compound & method & remark & n-type Schottky barrier [eV] \\
\hline
hexagonal titanium (0001)/trigonal BaMg$_2$As$_2$ (10$\bar{1}$1), lattice match 2 & ML-r²SCAN+rVV10 with HSE06 band edges & this method failed a lab check & 0.07 \\
3C-Ag (100)/β-Zr$_2$N$_2$S (0001) & ML-r²SCAN+rVV10 with HSE06 band edges & this method failed a lab check & -0.09 \\
fcc copper (100)/rhombohedral bismuth triiodide (01$\bar{1}$2) & ML-r²SCAN+rVV10 with HSE06 band edges & this method failed a lab check & 0.27 \\
hexagonal Nb$_2$AlC (0001)/tetragonal tungsten trioxide (001) & ML-r²SCAN+rVV10 with HSE06 band edges & this method failed a lab check & -0.94 \\
I4/m Th4S5(100) on Cmcm SnSe(010) & ML-r²SCAN+rVV10 with HSE06 band edges & this method failed a lab check & -0.25 \\
cubic LaMg (100)/trigonal CaIr$_2$P$_2$ (0001) & ML-r²SCAN+rVV10 with HSE06 band edges & this method failed a lab check & 0.39 \\
rhombohedral B$_{13}$C$_2$ (0001)/tetragonal CdZnTe$_2$ (112) [zincblende (110)] & ML-r²SCAN+rVV10 with HSE06 band edges & this method failed a lab check & 0.58 \\
Cu3Au-type NbIr$_3$ (100)/rhombohedral LaCuO$_2$ (01$\bar{1}$2) & ML-r²SCAN+rVV10 with HSE06 band edges & this method failed a lab check & 1.46 \\
face-centered cubic platinum (100)/tetragonal SrAu$_2$O$_4$ (101) & ML-r²SCAN+rVV10 with HSE06 band edges & this method failed a lab check & 1.45 \\
I4/mmm WSi2(101) on I41/amd CaCrO4(100) & ML-r²SCAN+rVV10 with HSE06 band edges & this method failed a lab check & 0.26 \\
cubic YIr$_2$ (111)/apatite Ca$_5$P$_3$O$_{12}$F (0001) & ML-r²SCAN+rVV10 with HSE06 band edges & this method failed a lab check & 2.57 \\
monoclinic tantalum diarsenide (20$\bar{1}$)/trigonal InSiTe$_3$ (0001) & ML-r²SCAN+rVV10 with HSE06 band edges & this method failed a lab check & 0.19 \\
cubic Co$_2$MnSi (110)/monoclinic arsenic triselenide (010) & ML-r²SCAN+rVV10 with HSE06 band edges & this method failed a lab check & 1.19 \\
orthorhombic zirconium digermanide (010)/tetragonal InGaAs$_2$ (100) [zincblende (110)] & ML-r²SCAN+rVV10 with HSE06 band edges & this method failed a lab check & 0.11 \\
hexagonal chromium aluminum carbide (0001)/wurtz-stannite AgCd$_2$GaS$_4$ (010) & ML-r²SCAN+rVV10 with HSE06 band edges & this method failed a lab check & 0.47 \\
orthorhombic dinickel silicide (101)/monoclinic Ba$_2$Bi$_2$O$_5$ (10$\bar{1}$) & ML-r²SCAN+rVV10 with HSE06 band edges & this method failed a lab check & 0.68 \\
Fd-3m LaRh2(111) on R-3c Cr2O3(0001) & ML-r²SCAN+rVV10 with HSE06 band edges & this method failed a lab check & 1.51 \\
monoclinic tantalum diantimonide (001)/cubic rubidium fluoride (100) & ML-r²SCAN+rVV10 with HSE06 band edges & this method failed a lab check & 1.23 \\
cubic tantalum nitride (100)/tetragonal barium tungstate (001) & ML-r²SCAN+rVV10 with HSE06 band edges & this method failed a lab check & 0.88 \\
Pbam Y4C5(100) on R-3c InF3(0001) & ML-r²SCAN+rVV10 with HSE06 band edges & this method failed a lab check & 0.02 \\
cubic calcium (110)/antifluorite potassium telluride (110) & ML-r²SCAN+rVV10 with HSE06 band edges & this method failed a lab check & 0.24 \\
Pmmn Ag3Sn(001) on R3m ZrCl2(0001) & ML-r²SCAN+rVV10 with HSE06 band edges & this method failed a lab check & 0.95 \\
cubic Laves phase NdMg$_2$ (111)/tetragonal rubidium azide (100) & ML-r²SCAN+rVV10 with HSE06 band edges & this method failed a lab check; 4f levels left out & 1.24 \\
hexagonal Ti$_2$AlC (0001)/orthorhombic AlGaN$_2$ (100) [wurtzite (11-20)] & ML-r²SCAN+rVV10 with HSE06 band edges & this method failed a lab check & 1.46 \\